Estimates for ideal, clean interfaces

PtAl(110) covered by BaNbO3(110) / ML-estimated r²SCAN+rVV10 / W_sep: 1.64 J m-2
ScB2(11-20) covered by TaAs2(20-1) / ML-estimated r²SCAN+rVV10 / W_sep: 2.38 J m-2
Fd-3m SrPd2(111) on P63/mmc NbSe2(0001) / ML-estimated r²SCAN+rVV10 / W_sep: 1.71 J m-2
PtAs2(100) covered by MgGeP2(001) / ML-estimated r²SCAN+rVV10 / W_sep: 1.67 J m-2